Machine-learning estimates, not calculations

formula  method  remark  work of separation [J/m²]
Ti₅Se₄(110) (I4/m)/Mo₃Si(100) (Pm3̄n) junction  ML-predicted r²SCAN+rVV10  -  2
Ta(100) (Im3̄m)/ZnSnAs₂(110) (I4̄2d) junction  ML-predicted r²SCAN+rVV10  this method failed a lab check: work of separation  2.9
Rh(100) (Fm3̄m)/Nb₃Ge(110) (Pm3̄n) junction  ML-predicted r²SCAN+rVV10  -  5.7
ZrSi₂(021) (Cmcm)/MoO₂(100) (P4₂/mnm) junction  ML-predicted r²SCAN+rVV10  -  1.8
Hf₂Ge(112) (I4/mcm)/GaF₃(011̄2) (R3̄c) junction  ML-predicted r²SCAN+rVV10  this method failed a lab check: work of separation  2
Fe₃Al₂Si₄(010) (Cmcm)/Ca₂Si(001) (Pnma) junction  ML-predicted r²SCAN+rVV10  this method failed a lab check: work of separation  1.8
GeSe(100) (Pnma)/KSnAs(101̄0) (P6₃mc) junction  ML-predicted r²SCAN+rVV10  -  0.5
Er(0001) (P6₃/mmc)/HgI₂(001) (P4₂/nmc) junction  ML-predicted r²SCAN+rVV10  this method failed a lab check: work of separation  2.3
ZrTe₅(010) (Cmcm)/Zr₃AlN(001) (Cmcm) junction  ML-predicted r²SCAN+rVV10  -  1.5
Pnma Ni3B(010) on P63/mmc Cd(10-10)  ML-predicted r²SCAN+rVV10  -  3
Ni₃Sn₄(001) (C2/m)/Re(101̄1) (P6₃/mmc) junction  ML-predicted r²SCAN+rVV10  -  3.6
Fm-3m Al(111) on R-3m Bi2Te3(0001)  ML-predicted r²SCAN+rVV10  this method failed a lab check: work of separation  0.5
ZrPtGe(100) (Pnma)/LuPd(100) (Pm3̄m) junction  ML-predicted r²SCAN+rVV10  -  3.6
P63/mmc MnBi(10-10) on Pm-3m BaSnO3(100)  ML-predicted r²SCAN+rVV10  this method failed a lab check: work of separation  1
I4/mmm VNi3(001) on P-6m2 TaN(10-10)  ML-predicted r²SCAN+rVV10  -  3.8
Nb₂GaC(0001) (P6₃/mmc)/PbTe(111) (Fm3̄m) junction  ML-predicted r²SCAN+rVV10  this method failed a lab check: work of separation  2.6
VN(100) (Fm3̄m)/LaGa₂(101̄2) (P6/mmm) junction  ML-predicted r²SCAN+rVV10  -  1.5
HfO₂(100) (P4₂/nmc)/Li₃N(101̄0) (P6/mmm) junction  ML-predicted r²SCAN+rVV10  -  1.8
MgAg(100) (Pm3̄m)/Li₂O(111) (Fm3̄m) junction  ML-predicted r²SCAN+rVV10  this method failed a lab check: work of separation  0.5
Li₂O(111) (Fm3̄m)/Nb₂O₅(100) (C2/c) junction  ML-predicted r²SCAN+rVV10  -  1
film of La(001) on VB(111)  ML-predicted r²SCAN+rVV10  this method has passed no lab check, and failed one on pairs that react  2.9
Ti(0001) (P6₃/mmc)/Ir₂Si(010) (Pnma) junction  ML-predicted r²SCAN+rVV10  -  5.8
TiSi₂(010) (Fddd)/V₈N(100) (P4₂/mnm) junction  ML-predicted r²SCAN+rVV10  -  4.5
Ti₃SiC₂(0001) (P6₃/mmc)/Ir(111) (Fm3̄m) junction  ML-predicted r²SCAN+rVV10  -  6.1
Rh(111) (Fm3̄m)/MnAs(101̄0) (P6₃/mmc) junction  ML-predicted r²SCAN+rVV10  -  3
TaAs(001) (I4₁md)/MgTe(112̄0) (P6₃mc) junction  ML-predicted r²SCAN+rVV10  this method failed a lab check: work of separation  1.5
ZrRu(111) (Pm3̄m)/Li₃N(101̄0) (P6/mmm) junction  ML-predicted r²SCAN+rVV10  this method failed a lab check: work of separation  2.3
Ca₄Bi₂O(001) (I4/mmm)/SrS(100) (Fm3̄m) junction  ML-predicted r²SCAN+rVV10  -  0.4
TiAl₃(112) (I4/mmm)/HgF₂(110) (Fm3̄m) junction  ML-predicted r²SCAN+rVV10  this method failed a lab check: work of separation  3.9
Pmmn Ag3Sn(100) on Pm-3m LaPb3(111)  ML-predicted r²SCAN+rVV10  -  1.4
Pnnm CrB4(001) on Pcca BiGaO3(010)  ML-predicted r²SCAN+rVV10  this method failed a lab check: work of separation  1
Cmcm FeAl6(001) on Pnnm NiSb2(010)  ML-predicted r²SCAN+rVV10  -  1.8